Estimates from a network trained on simulations (not simulated directly).

ML-r2SCAN+rVV10 run on non-crystalline (SrO)0.693(Lu2O3)0.275(Ta2O5)0.033 (remark: a learned potential made the glass) finished: formation energy = -3.34 eV/atom
ML-r2SCAN+rVV10 run on non-crystalline Hf46Te54 (at.%) (remark: a learned potential made the glass) finished: formation energy = -0.63 eV/atom
ML-r2SCAN+rVV10 run on non-crystalline (Al2O3)0.518(Ga2O3)0.268(TeO2)0.214 (remark: a learned potential made the glass) finished: formation energy = -2.59 eV/atom
ML-r2SCAN+rVV10 run on amorphous Ni44Hf33Zr23 oxide (remark: a learned potential made the glass) finished: formation energy = -3.06 eV/atom
ML-r2SCAN+rVV10 run on non-crystalline Hf0.74B0.15Si0.11O1.28N0.43 (remark: a learned potential made the glass) finished: formation energy = -2.95 eV/atom
ML-r2SCAN+rVV10 run on amorphous Ti41Hf36Ca23 oxide (remark: a learned potential made the glass) finished: formation energy = -3.51 eV/atom
ML-r2SCAN+rVV10 run on non-crystalline (SnO2)0.81(B2O3)0.101(In2O3)0.089 (remark: a learned potential made the glass) finished: formation energy = -1.84 eV/atom
ML-r2SCAN+rVV10 run on non-crystalline (P2O5)0.575(Al2O3)0.311(ZnO)0.113 (remark: a learned potential made the glass) finished: formation energy = -2.64 eV/atom